Machine-learning estimates, not calculations

compound & functional & remark & work of separation [J/m²] \\
\hline
I4/mcm Fe$_2$B(101)/I4$_1$md TaP(103) & estimated r2SCAN+rVV10 & - & 3.07 \\
MnP-type NiGe(111) covered by Sr(001) & estimated r2SCAN+rVV10 & this method has passed no lab check, and failed one on pairs that react & 1.8 \\
R$\bar{3}$m SrSn$_2$As$_2$(0001)/Fm$\bar{3}$m Cu(111) & estimated r2SCAN+rVV10 & - & 1.35 \\
tugarinovite-type WO$_2$(100) covered by Nb(110) & estimated r2SCAN+rVV10 & this method has passed no lab check, and failed one on pairs that react & 3.01 \\
P-62m CaAgAs(10-10) on P-3m1 SrMg2Sb2(10-11) & estimated r2SCAN+rVV10 & - & 1 \\
Fm$\bar{3}$m BaF$_2$(111)/R$\bar{3}$c LaAlO$_3$(01$\bar{1}$2) & estimated r2SCAN+rVV10 & - & 0.72 \\
Pnma FeB(210)/Pm$\bar{3}$m FeNi$_3$(100) & estimated r2SCAN+rVV10 & - & 4.51 \\
R-3m CdCl2(0001) on I-42d CdSiAs2(110) & estimated r2SCAN+rVV10 & - & 0.18 \\
C2/m In$_2$Ge$_2$O$_7$(010)/Fm$\bar{3}$m HfO$_2$(111) & estimated r2SCAN+rVV10 & - & 1.27 \\
F$\bar{4}$3m ScPtSb(110)/P2$_1$3 FeSi(110) & estimated r2SCAN+rVV10 & - & 3.23 \\
Pnnm NiSb$_2$(110)/Cmcm BaPd(010) & estimated r2SCAN+rVV10 & - & 1.67 \\
P4/mbm Nb3Si2(100) on I41/amd ScVO4(101) & estimated r2SCAN+rVV10 & this method failed a lab check: work of separation & 1.85 \\
Co(0001) on Ta-ended Ta2N(0001) (ε-Fe2N structure) & estimated r2SCAN+rVV10 & this method has passed no lab check, and failed one on pairs that react & 5.68 \\
P63mc CdBr2(0001) [4H polytype] on Fm-3m Li2Te(111) & estimated r2SCAN+rVV10 & - & 0.23 \\
P6$_3$/mmc MoTe$_2$(0001)/I4$_1$/amd TbAsO$_4$(100) & estimated r2SCAN+rVV10 & - & 0.34 \\
P213 PtAl(100) on Im-3m Li(110) & estimated r2SCAN+rVV10 & - & 2.09 \\